Estimated by a model fitted to DFT

{"compound": "monoclinic ZrO2", "space_group": "P21/c", "system": "Al occupying one Zr site next to interstitial Cr", "method": "ML-HSE06", "remark": "shallow levels aren't counted", "+3/+2 level below the conduction band minimum [eV]": 4.87}
{"compound": "germanium", "system": "nearest-neighbour configuration of the Cr interstitial and an interstitial Ge atom", "method": "ML-estimated HSE06", "remark": "shallow levels aren't counted", "energy of the +2/+1 transition above the valence band top [eV]": 0.15}
{"compound": "monoclinic HfO2", "space_group": "P21/c", "system": "complex of substitutional Ba on the Hf sublattice and substitutional Re on the Hf sublattice", "method": "ML-HSE06", "Fermi-level-dependent binding energy at mid-gap [eV]": 1}
{"compound": "Hf0.5Zr0.5O2 in hafnia's polar orthorhombic form, with Hf and Zr in alternate (001) planes", "system": "nearest-neighbour pair of a single F atom replacing O and Si substituting for O", "method": "ML-HSE06", "remark": "shallow levels aren't counted", "transition level above valence band (+1/-1) [eV]": 3.24}
{"compound": "wurtzite GaN", "system": "nearest-neighbour pair of S at a site normally held by N and a vacancy on the N sublattice", "method": "ML-HSE06", "charge-neutral pair binding energy [eV]": 1.04}
{"compound": "alpha-Al2O3", "system": "Y_Al substitutional defect adjacent to a single Be atom replacing Al", "method": "estimated HSE06", "binding energy in the neutral charge state [eV]": 0.51}
{"compound": "4H-SiC", "system": "nearest-neighbor pair of strontium on the carbon site and a chlorine atom occupying a carbon site", "method": "surrogate HSE06", "remark": "shallow levels aren't counted", "CBM-referenced depth of ε(+1/0) [eV]": 0.5}
{"compound": "silicon", "system": "Ag atom occupying a Si site next to substitutional As on the Si sublattice", "method": "ML-estimated HSE06", "binding energy (positive if they attract) (Fermi level at the valence band's top) [eV]": 0.43}
{"compound": "alpha-quartz SiO2", "space_group": "P3221", "system": "Se on the O site beside As replacing a Si atom", "method": "surrogate HSE06", "remark": "shallow levels aren't counted", "transition level for +1/-1 relative to the VBM [eV]": 4.32}